ML-r2SCAN predicts that melt-quenched amorphous Sb24Te14Ge17Se45 (remark: a learned potential made the glass) has a DC dielectric constant of 23.
ML-r2SCAN predicts that amorphous Ni32K32Si18La18 oxide (remark: a learned potential made the glass) has a DC dielectric constant of 11.